Estimated by a model fitted to DFT

## TbMg(110) with a NdPt₂(110) overlayer
estimated r²SCAN+rVV10 results
W_sep: 2.9 J m⁻²

## Pnnm FeAs2(010) on I4/mmm K2HgO2(110)
estimated r²SCAN+rVV10 results
W_sep: 0.4 J m⁻²

## ScF₃(110) with a ZrTe₃(001) overlayer
estimated r²SCAN+rVV10 results
remark: this method failed a lab check: work of separation
W_sep: 0.3 J m⁻²

## RhTe(101̄0) with a B₁₃C₂(011̄2) overlayer
estimated r²SCAN+rVV10 results
W_sep: 2.2 J m⁻²

## Ca₃BN₃(110) with a PaOBr₃(101̄) overlayer
estimated r²SCAN+rVV10 results
W_sep: 0.4 J m⁻²

## P6/mmm NbAu2(10-10) on I4/mcm W5Si3(101)
estimated r²SCAN+rVV10 results
W_sep: 5.2 J m⁻²

## V(110) with a CoSi(100) overlayer
estimated r²SCAN+rVV10 results
W_sep: 4.9 J m⁻²

## V₂C(110) with a Gd₂BiO₂(101) overlayer
estimated r²SCAN+rVV10 results
W_sep: 3 J m⁻²

## LaMg₂(111) with a WC(101̄1) overlayer
estimated r²SCAN+rVV10 results
W_sep: 3 J m⁻²

## Sm₂O₂S(011̄1) with an YScO₃(001) overlayer
estimated r²SCAN+rVV10 results
W_sep: 1.4 J m⁻²

## P-62m Pd2Si(11-21) on P-31m SrSb2O6(10-11)
estimated r²SCAN+rVV10 results
remark: this method failed a lab check: work of separation
W_sep: 1.7 J m⁻²

## I41/amd Sn(110) on R-3m RbLaS2(10-14)
estimated r²SCAN+rVV10 results
remark: this method failed a lab check: work of separation
W_sep: 0.5 J m⁻²